Rough figures, taken from calculations and perturbed at random.

The approximate r²SCAN+rVV10 functional places the ideal work of separation (W_sep) for tetragonal AgGaS2(101) covered by trigonal Co2AlSi2(0001) (remark: this method failed a lab check: work of separation) at 1.1 J/m².
Approximate r²SCAN+rVV10 | cubic ZnGa2O4(111) covered by cubic YB6(111) (remark: this method failed a lab check: work of separation) | ideal work of separation (W_sep) | 2.12 J/m²
Within approximate r²SCAN+rVV10, the ideal work of separation (W_sep) for cubic Mg2Ge(110) covered by cubic NbIr3(110) (remark: this method failed a lab check: work of separation) comes to 3.48 J/m².
Entry for P63/mmc NiAs(10-10) on F-43m AlAs(110) (remark: this method failed a lab check: work of separation): approximate r²SCAN+rVV10 ideal work of separation (W_sep) = 0.63 J/m².
Approximate r²SCAN+rVV10 puts the ideal work of separation (W_sep) for cubic ZrW2(111) covered by tetragonal CoPt(101) at about 5.3 J/m².
Evaluating the separation work for Ir(001) in contact with Li3PO4(010) (remark: this method failed a lab check: a work of adhesion's change between two substrates) with approximate r²SCAN+rVV10 gives about 0.4 J/m².
For a system consisting of Pnma ScAlO3(100) on Amm2 BaTiO3(010), the approximate r²SCAN+rVV10 ideal work of separation (W_sep) is about 1.95 J/m².
In approximate r²SCAN+rVV10, the ideal work of separation (W_sep) associated with hexagonal Nb2GaC(0001) covered by cubic Pt(111) is 5.9 J/m².
The ideal work of separation (W_sep) obtained with approximate r²SCAN+rVV10 for I4/mmm BaO2(001) on P-3m1 ZrSe2(0001) is about 0.1 J/m².
